ML-DFT-HSE06 predicts that silver sulfide bromide (Ag<sub>3</sub>SBr) (R3) has a refractive index of 2.44.
ML-r²SCANh, of the electrons alone, at long wavelengths predicts that La3Sc5O12 (Ia-3d) has a refractive index of 1.97.